Surrogate-model predictions

At the ML-predicted r²SCAN+rVV10 level, Fm-3m Ag(111) on Im-3m Cs(100) shows a work of separation per unit area of 0.8 J m⁻². At the ML-predicted r²SCAN+rVV10 level, body-centered cubic Mo(100) on an orthorhombic V$_{3}$B$_{4}$(110) substrate shows a work of separation per unit area of 5.38 J m⁻². At the ML-predicted r²SCAN+rVV10 level, a K(110)/CaO(001) stack (remark: this method failed a lab check: a work of adhesion's change between two substrates) shows an interface separation energy of 0.26 J m⁻². According to ML-predicted r²SCAN+rVV10, R-3m PdCoO2(01-12) on P42/mnm GeO2(100) (remark: this method failed a lab check: work of separation) has a work of separation per unit area of 1.33 J m⁻². At the ML-predicted r²SCAN+rVV10 level, Fm-3m TaN(100) on F-43m BP(110) (remark: this method failed a lab check: work of separation) shows a work of separation per unit area of 2.49 J m⁻². At the ML-predicted r²SCAN+rVV10 level, hexagonal NbN(10$\bar{1}$0) on a β-BeO$_{2}$H$_{2}$(001) substrate (remark: this method failed a lab check: work of separation) shows a work of separation per unit area of 0.56 J m⁻². At the ML-predicted r²SCAN+rVV10 level, cubic ZnGa$_{2}$O$_{4}$(100) on a hexagonal YCuO$_{2}$(11$\bar{2}$2) substrate shows a work of separation per unit area of 2.16 J m⁻². According to ML-predicted r²SCAN+rVV10, Pm-3m YAg(111) on C2/m In2Ge2O7(010) (remark: this method failed a lab check: work of separation) has a work of separation per unit area of 3.13 J m⁻². According to ML-predicted r²SCAN+rVV10, cubic Laves phase ZrW$_{2}$(110) on a cubic Y$_{2}$O$_{3}$(110) substrate (remark: this method failed a lab check: work of separation) has a work of separation per unit area of 2.46 J m⁻². According to ML-predicted r²SCAN+rVV10, D88 Ti$_{5}$Si$_{3}$(0001) on a trigonal AgScSe$_{2}$(10$\bar{1}$0) substrate (remark: this method failed a lab check: work of separation) has a work of separation per unit area of 2.33 J m⁻². According to ML-predicted r²SCAN+rVV10, orthorhombic Pd$_{7}$Se$_{4}$(010) on an AlB2-type ThNi$_{2}$(0001) substrate has a work of separation per unit area of 3.26 J m⁻². At the ML-predicted r²SCAN+rVV10 level, orthorhombic Fe$_{3}$Al$_{2}$Si$_{4}$(001) on a tetragonal TaRu(110) substrate shows a work of separation per unit area of 4.42 J m⁻². According to ML-predicted r²SCAN+rVV10, cubic LuMg(100) on a tetragonal BiOF(001) substrate (remark: this method failed a lab check: work of separation) has a work of separation per unit area of 1.79 J m⁻². According to ML-predicted r²SCAN+rVV10, CsCl-type TiTc(111) on a hexagonal Ti(10$\bar{1}$0) substrate has a work of separation per unit area of 5.61 J m⁻². According to ML-predicted r²SCAN+rVV10, orthorhombic Pd$_{2}$B(101) on an anosovite-type Ta$_{3}$N$_{5}$(001) substrate (remark: this method failed a lab check: work of separation) has a work of separation per unit area of 2.05 J m⁻². At the ML-predicted r²SCAN+rVV10 level, cubic YIr$_{2}$(111) on a cubic ZrO$_{2}$(111) substrate (remark: this method failed a lab check: work of separation) shows a work of separation per unit area of 1.96 J m⁻². According to ML-predicted r²SCAN+rVV10, trirutile MgSb$_{2}$O$_{6}$(101) on a tetragonal Ag$_{4}$SiO$_{4}$(110) substrate has a work of separation per unit area of 1.41 J m⁻². At the ML-predicted r²SCAN+rVV10 level, Im-3m Cr(100) on P42/nmc ZrO2(001) (remark: this method failed a lab check: work of separation) shows a work of separation per unit area of 1.63 J m⁻². According to ML-predicted r²SCAN+rVV10, orthorhombic LaInO$_{3}$(110) on a trigonal CaCd$_{2}$P$_{2}$(0001) substrate has a work of separation per unit area of 0.86 J m⁻². According to ML-predicted r²SCAN+rVV10, Cu3Au-type VIr$_{3}$(110) on a double perovskite Ca$_{3}$WO$_{6}$(010) substrate (remark: this method failed a lab check: work of separation) has a work of separation per unit area of 2.56 J m⁻². At the ML-predicted r²SCAN+rVV10 level, P6/mmm YB2(10-10) on P-4m2 InGaSb2(100) [zincblende (110)] (remark: this method failed a lab check: work of separation) shows a work of separation per unit area of 2.04 J m⁻². At the ML-predicted r²SCAN+rVV10 level, CsCl-type YbPd(110) on a B2 SmRh(111) substrate shows a work of separation per unit area of 2.43 J m⁻². According to ML-predicted r²SCAN+rVV10, P42/mnm GeO2(100) on R-3m BaTiF6(11-20) has a work of separation per unit area of 0.26 J m⁻². At the ML-predicted r²SCAN+rVV10 level, Pnma Co2Si(101) on Pbcn Mo2C(010) shows a work of separation per unit area of 4.97 J m⁻².